ML-r²SCAN gives amorphous 40.6La2O3-30.1TiO2-9.8Nb2O5-19.5SiO2 (mol%) (remark: a learned potential made the glass) a low-frequency dielectric constant of 21.4.
ML-r²SCAN predicts that amorphous 70.1TiO2-29.9Nb2O5 (mol%) (remark: a learned potential made the glass) has a low-frequency dielectric constant of 28.3.
ML-r²SCAN gives amorphous Hf0.77La0.13W0.1O1.829N0.138 (remark: a learned potential made the glass) a low-frequency dielectric constant of 19.8.
ML-r²SCAN predicts that amorphous 63SnO2-23SiO2-14MgO (mol%) (remark: a learned potential made the glass) has a low-frequency dielectric constant of 11.5.
ML-r²SCAN gives amorphous 34.6La2O3-46.2HfO2-19.2Al2O3 (mol%) (remark: a learned potential made the glass) a low-frequency dielectric constant of 19.5.
ML-r²SCAN gives amorphous 28.9La2O3-51.9SiO2-19.3Al2O3 (mol%) (remark: a learned potential made the glass) a low-frequency dielectric constant of 12.8.
ML-r²SCAN predicts that amorphous Te12S88 (remark: a learned potential made the glass) has a low-frequency dielectric constant of 6.92.
ML-r²SCAN predicts that amorphous W15Ge6Te62Se17 (remark: a learned potential made the glass) has a low-frequency dielectric constant of 21.8.
ML-r²SCAN gives amorphous 92.8ZnO-3.1B2O3-4.1ZrO2 (mol%) (remark: a learned potential made the glass) a low-frequency dielectric constant of 12.4.
ML-r²SCAN predicts that amorphous Ni49Si35P16 oxide (remark: a learned potential made the glass) has a low-frequency dielectric constant of 6.60.
ML-r²SCAN predicts that amorphous Sc39Ti39Si22 oxide (remark: a learned potential made the glass) has a low-frequency dielectric constant of 17.2.
ML-r²SCAN predicts that amorphous 63.2ZrO2-31.6SiO2-5.3Bi2O3 (mol%) (remark: a learned potential made the glass) has a low-frequency dielectric constant of 16.0.
ML-r²SCAN gives amorphous 81ZrO2-19GeO2 (mol%) (remark: a learned potential made the glass) a low-frequency dielectric constant of 20.1.
ML-r²SCAN predicts that amorphous 50.8HfO2-41.1TiO2-8.1Al2O3 (mol%) (remark: a learned potential made the glass) has a low-frequency dielectric constant of 20.5.
ML-r²SCAN gives amorphous Si66N22Ge12 oxide (remark: a learned potential made the glass) a low-frequency dielectric constant of 4.60.
ML-r²SCAN gives amorphous 76P2O5-12La2O3-12Lu2O3 (mol%) (remark: a learned potential made the glass) a low-frequency dielectric constant of 6.71.
ML-r²SCAN gives amorphous 65Lu2O3-17K2O-13Y2O3-5Li2O (mol%) (remark: a learned potential made the glass) a low-frequency dielectric constant of 14.3.
ML-r²SCAN gives amorphous Te26P3Se71 (remark: a learned potential made the glass) a low-frequency dielectric constant of 16.2.
ML-r²SCAN gives amorphous 54TeO2-46HfO2 (mol%) (remark: a learned potential made the glass) a low-frequency dielectric constant of 16.9.
ML-r²SCAN gives amorphous 84SnO2-16ZnO (mol%) (remark: a learned potential made the glass) a low-frequency dielectric constant of 14.7.
ML-r²SCAN predicts that amorphous Si66Ca19Al15 oxynitride with 14% N (remark: a learned potential made the glass) has a low-frequency dielectric constant of 6.88.
ML-r²SCAN gives amorphous 74Y2O3-26La2O3 (mol%) (remark: a learned potential made the glass) a low-frequency dielectric constant of 20.2.
ML-r²SCAN gives amorphous Si42Te39Se19 (remark: a learned potential made the glass) a low-frequency dielectric constant of 9.2.
ML-r²SCAN gives amorphous Ge39Sb3Se58 (remark: a learned potential made the glass) a low-frequency dielectric constant of 15.1.